To the reader: each result here is what a machine-learned model estimates the named functional would give, not a calculation or measurement. Some random noise has been added.

The ML-predicted DFT-HSE06 functional places the binding energy (positive if bound) for neutral defects for Fe at the Ge position neighboring Co at the Ge position (Fe$_{Ge}$–Co$_{Ge}$) in zinc-blende SiGe (F$\bar{4}$3m, compositionally ordered alloy) at about 0.5 eV.
Q: What is the ML-predicted DFT-HSE06 incremental binding energy (separate cluster and interstitial minus the combined complex, all neutral) for the nickel interstitial held at the dopant-decorated vacancy P4V in Ge? A: 3.9 eV.
In ML-predicted DFT-HSE06, the binding energy (neutral defects, positive = bound) associated with a zirconium atom occupying a silicon lattice site paired with a barium atom occupying a silicon lattice site in zinc-blende Si₀.₅Ge₀.₅ (an ordered alloy) is about 0.98 eV.
In the case of a vacant site bordered by four N in substitutional positions in diamond-cubic germanium (Fd-3m, no. 227) after capturing an extra tantalum atom between lattice sites, the trap binding energy (last interstitial only, all species neutral, positive if trapped) from ML-predicted DFT-HSE06 is 4.1 eV.
Property: stepwise interstitial binding energy; system: the complex formed when one hafnium atom in an interstitial position joins the dopant-decorated vacancy S4V in diamond cubic Si (Fd-3m) (remark: all defects neutral); ML-predicted DFT-HSE06 value: 1.8 eV.
Our ML-predicted DFT-HSE06 estimate of the interstitial binding energy (relative to the existing neutral cluster and a distant neutral interstitial, positive if bound) for an extra tantalum atom between lattice sites bound to a cluster of four C substituted next to a vacancy in diamond cubic Si (Fd-3m) is 3.9 eV.
For a vacant site bordered by four Sn in substitutional positions in elemental silicon-I with one carbon atom in an interstitial position attached, ML-predicted DFT-HSE06 gives the capture energy (drop in energy on adding one neutral interstitial to the neutral cluster) as 3.91 eV.
Using ML-predicted DFT-HSE06, we find that the interstitial trapping energy for a single hydrogen interstitial added to a cluster of four Sb substituted next to a vacancy in Ge (remark: all defects neutral) is 1.2 eV.
At the ML-predicted DFT-HSE06 level, the trapping energy (energy released when the neutral cluster binds one more neutral interstitial) for palladium at an interstitial site added to the Be4V cluster in Si is about 2.3 eV.
In the case of the (Zn_Ge + Zr_Ge) complex in Ge (germanium), the binding energy Eb for neutral pair from neutral constituents (positive means attraction) from ML-predicted DFT-HSE06 is 0.9 eV.
ML-predicted DFT-HSE06 | interstitial palladium neighboring a niobium substitutional (Pd_{i}–Nb_{Ge}) in Ge | association energy (neutral defects, > 0 is attractive) | about 0.9 eV
With ML-predicted DFT-HSE06, the total binding energy (neutral cluster relative to all its separate neutral parts, positive if bound) for a dopant-vacancy complex of composition Se4V in Si is 10.9 eV.
For a single cobalt interstitial bound to the vacancy-dopant cluster Mg4V in diamond cubic Si (Fd-3m) (remark: all defects neutral), we find the ML-predicted DFT-HSE06 binding energy of the added interstitial to be about 2.38 eV.
Applied to Al replacing Ge next to Cd replacing Si in zinc blende SiGe (ordered mixed crystal), ML-predicted DFT-HSE06 gives the E_bind for neutral pair from neutral constituents (positive if bound) as 0.54 eV.
Entry for interstitial Ag next to interstitial Ru in diamond-cubic Ge (Fd-3m): ML-predicted DFT-HSE06 binding energy Eb (neutral pair from neutral constituents, positive means attraction) = about 0.7 eV.
